Q: What does an ML model of a dielectric-dependent hybrid+SOC give for the CaxPb1−xHfO3 (x = 0.5)/BaTixGe1−xO3 (x = 0.25) heterojunction on a (001) CaZrO3 substrate (remark: this method failed a lab check)?
A: The hole barrier from the first layer into the second is 0.99 eV.